compound & space group & case & functional & remark & (-/0) defect level above the top of the valence band [eV] \\
\hline
KLiNb$_2$O$_4$ & No. 166 & interstitial O (O$_\text{i}$) & ML-DD-RSH-CAM & further charges may be stable & 1.36 \\
CaWON$_2$ & No. 1 & Ca antisite on the W site (Ca$_\text{W}$) & ML-r2SCAN with HSE06 band edges & further charges may be stable & 0.53 \\
CsErHgSe3 & Cmcm & Mg on Er's site & ML-r2SCAN+rVV10 with HSE06 band edges & further charges may be stable; 4f levels left out & 0.39 \\
GaVO4 & Cmcm & Zn on V's site & ML-r2SCAN with HSE06 band edges & further charges may be stable & 2.61 \\
ZnSiAsP & No. 9 & Al incorporated on the Si sublattice (Al$_\text{Si}$) & ML-r2SCAN+rVV10 with HSE06 band edges & further charges may be stable & 0.02 \\
Cs$_3$(B$_{12}$H$_{12}$)I & No. 166 & B vacancy defect (v$_\text{B}$) & ML-r2SCAN with HSE06 band edges & further charges may be stable & 3.60 \\
GaB3N4 & Pmn21 & N vacancy & ML-DD-RSH-CAM & further charges may be stable & 4.83 \\
titanium orthosilicate & No. 216 & Al incorporated on the Ti sublattice (Al$_\text{Ti}$) & ML-r2SCAN with HSE06 band edges & further charges may be stable & 2.07 \\